| Crystal | Symmetry | Case | Theory | Remark | Result |
|---|---|---|---|---|---|
| Hf2Zr5B4C4 | C2 | - | ML-DFT-PBEsol | - | Young's modulus (Y) 391 GPa |
| orthorhombic Cu2Ru4Ge | Cmmm | - | ML-DFT (r2SCAN) | - | estimated Eg (with SOC) 0.00 eV |
| orthorhombic Ba2CaSbAs | Cmc2_1 | - | ML-r²SCAN+rVV10 and r²SCAN | - | maximum longitudinal piezoelectric voltage coefficient g33* 46 mV m/N |
| rhombohedral ThV3 | R-3m | - | ML-DFT (r2SCAN) | - | spin polarization P of the electric current 0 % |
| monoclinic Ni2Pt3S8 | C2/m | - | ML-r²SCAN+U and HSE06 | - | lattice contribution to the permittivity ε_latt 1.26 |
| BaAl4SiS9 | P1 | - | ML-DFT (r2SCAN) | - | highest e31,f under substrate clamping 0.47 C/m² |
| tetragonal Cs8K2BaInBi10 | P4/mmm | - | ML-r²SCAN+rVV10 | - | maximum Drude plasma frequency 2.42 eV |
| orthorhombic La4Pd3Ru | Pmm2 | - | ML-DFT (r2SCAN) | - | mean acoustic wave velocity 1.68 km s⁻¹ |
| monoclinic CsPb2LaCl8 | P2/m | - | ML-r²SCAN+rVV10 | - | estimated direct band gap with SOC 3.36 eV |
| triclinic LiV3O4(AsO4)3 | P-1 | - | ML-r²SCAN+U | - | ΘCW -6 K |
| AgI(100) with a Pt(110) overlayer | - | - | ML-r²SCAN+rVV10 | - | interfacial dipole shift -0.07 eV |
| Ca3La3Zn4Si4 | C2/m | - | ML-DFT (r2SCAN) | - | elastic constant C33 102 GPa |
| GaAs0.875Sb0.125/Hg0.25Zn0.75S0.875Te0.125 on AlAs(001) | - | - | ML-HSE06 with spin–orbit coupling | - | estimated band gap Eg of the second layer 1.81 eV |
| SiC2N4(110) with a CuAl2(110) overlayer, coincidence cell 2 | - | - | ML-r²SCAN+rVV10 | - | shortest interatomic distance across the interface 1.91 Å |
| K5Sm3ZrTeSe12 | Cmcm | - | ML-hybrid DFT (HSE06) | 4f levels left out | estimated smallest direct gap 1.23 eV |
| monoclinic C11H11N3O3 | P2_1 | absolute temperature 300 K | ML-r²SCAN+rVV10 | - | median speed of heat-carrying phonons 2.16 km s⁻¹ |
| orthorhombic Zn3Cr2FeP3O12 | Imma | - | ML-r²SCAN+U shifted to the HSE06 gap | - | long-wavelength refractive index 1.86 |
| CrRhIrCu | F-43m | - | ML-DFT (r2SCAN) | - | R at λ = 633 nm 67.4 % |
| ScVO4(101) with a MoP(10-10) overlayer | - | - | ML-r²SCAN+rVV10 with HSE06 band edges | this method failed a lab check | Schottky barrier height for holes 3.18 eV |
| triclinic Al8H10N14O4 | P-1 | - | ML-r²SCAN+rVV10 | - | speed of sound (transverse waves) 4.11 km s⁻¹ |
| monoclinic Sn3F8 | P2_1/c | - | ML-r²SCAN+rVV10 | - | Debye temperature θD from the average phonon frequency 467 K |
| HfLi3P2 | I4mm | neutral Hf vacancy, Hf-rich | ML-DFT (r2SCAN) | - | unrelaxed formation energy E_f 2.65 eV |
| orthorhombic Y3AlPd2 | Immm | - | ML-DFT (r2SCAN) | - | total solar absorptance of an opaque surface 42.9 % |
| triclinic Ti12Fe3Cu2Sb | P-1 | - | ML-DFT (r2SCAN) | - | width of the hyperbolic frequency range 0.000 eV |